Estimated by a model fitted to DFT

4H-SiC, oxygen–bismuth defect pair (O_C–Bi_Si) by surrogate hybrid DFT (HSE06) → binding energy (positive if they attract) (Bi_Si(+1) + O_C(+2) → Bi_Si–O_C(+3)) -0.92 eV
cubic In2O3, sulfur–copper defect pair (S_O–Cu_In) by surrogate hybrid DFT (HSE06) → binding energy (positive if they attract) (Fermi level at mid-gap) 3.17 eV
CaF2 (space group Fm-3m), sodium–nitrogen defect pair (Na_i–N_F) by surrogate hybrid DFT (HSE06) → binding energy (positive if they attract) (N_F(+3) + Na_i(+1) → N_F–Na_i(+4)) -1.15 eV
low quartz (SiO2), hydrogen–copper defect pair (H_i–Cu_i) by estimated hybrid DFT (HSE06) → binding energy (positive if they attract) (Cu_i(+2) + H_i(+1) → Cu_i–H_i(+3)) -1.79 eV
hexagonal BN, iron–tin defect pair (Fe_i–Sn_B) by ML-predicted hybrid DFT (HSE06) (remark: shallow levels aren't counted) → transition level above valence band (+1/0) 2.76 eV
monoclinic ZrO2 (space group P21/c), vacancy-mediated boron diffusion on the zirconium sublattice, net charge -5 by ML-estimated hybrid DFT (HSE06) → migration barrier 2.29 eV
cubic AlAs, lithium–tellurium defect pair (Li_i–Te_As) by ML-hybrid DFT (HSE06) → binding energy (positive if they attract) (Fermi level at mid-gap) -0.38 eV
baddeleyite-type HfO2, vacancy–nitrogen defect pair (Vac_O–N_O) by estimated hybrid DFT (HSE06) (remark: shallow levels aren't counted) → transition level above valence band (+4/+1) 1.31 eV
wurtzite GaN (space group P63mc), interstitial Co next to interstitial Na by estimated hybrid DFT (HSE06) → binding energy (positive if they attract) (Co_i(+1) + Na_i(+1) → Co_i–Na_i(+2)) -0.27 eV
theta-Al2O3, yttrium–molybdenum defect pair (Y_Al–Mo_Al) by surrogate hybrid DFT (HSE06) → binding energy (positive if they attract) (Mo_Al(+2) + Y_Al(0) → Mo_Al–Y_Al(+2)) 0.1 eV
2H-WS2, scandium–boron defect pair (Sc_W–B_W) by ML-hybrid DFT (HSE06) (remark: shallow levels aren't counted) → transition level above valence band (-2/-3) 1.23 eV
Ge-I, tellurium–tellurium defect pair (Te_Ge–Te_Ge) by ML-hybrid DFT (HSE06) → binding energy (positive if they attract) (between neutral defects) -0.13 eV
zinc-blende ZnTe (space group F-43m), vacancy-mediated iron diffusion on the zinc sublattice, singly positive by surrogate hybrid DFT (HSE06) → migration barrier 1.61 eV
InGaZnO4 (space group P2/m), Mn on Zn's site next to Nb on Ga's site, an ordered alloy by estimated hybrid DFT (HSE06) (remark: shallow levels aren't counted) → transition level below conduction band (+3/+2) 2.35 eV
rutile TiO2 (space group P42/mnm), copper–magnesium defect pair (Cu_i–Mg_Ti) by surrogate hybrid DFT (HSE06) → binding energy (positive if they attract) (Mg_Ti(-2) + Cu_i(+1) → Mg_Ti–Cu_i(-1)) 0.28 eV
sinoite (Si2N2O), nitrogen–germanium defect pair (N_O–Ge_Si) by ML-estimated hybrid DFT (HSE06) → binding energy (positive if they attract) (Ge_Si(0) + N_O(+1) → Ge_Si–N_O(+1)) 0.15 eV
β-Si3N4, titanium–titanium defect pair (Ti_Si–Ti_Si) by surrogate hybrid DFT (HSE06) (remark: shallow levels aren't counted) → transition level above valence band (-1/-2) 4.19 eV
rutile GeO2 (space group P42/mnm), yttrium–tungsten defect pair (Y_Ge–W_Ge) by ML-predicted hybrid DFT (HSE06) → binding energy (positive if they attract) (between neutral defects) 3.36 eV
Si-I, carbon–bromine defect pair (C_Si–Br_Si) by ML-predicted hybrid DFT (HSE06) (remark: shallow levels aren't counted) → transition level above valence band (+2/+1) 0.18 eV
w-AlN, strontium–sodium defect pair (Sr_Al–Na_Al) by estimated hybrid DFT (HSE06) → binding energy (positive if they attract) (Na_Al(-1) + Sr_Al(0) → Na_Al–Sr_Al(-1)) 0.71 eV
HfSiO4 (space group I41/amd), yttrium–indium defect pair (Y_Hf–In_Hf) by ML-predicted hybrid DFT (HSE06) → binding energy (positive if they attract) (between neutral defects) 0.34 eV
β-Ga2O3 (space group C2/m), interstitial molybdenum (Mo_i) diffusion, singly positive by ML-predicted hybrid DFT (HSE06) → migration barrier 0.6 eV
C (space group Fd-3m), Ge on C's site next to interstitial vanadium (V, which isn't a vacancy) by ML-estimated hybrid DFT (HSE06) (remark: shallow levels aren't counted) → transition level above valence band (+2/+1) 1.71 eV
antiferrodistortive SrTiO3, nitrogen–nitrogen defect pair (N_i–N_O) by ML-hybrid DFT (HSE06) (remark: shallow levels aren't counted) → transition level above valence band (0/-1) 2.26 eV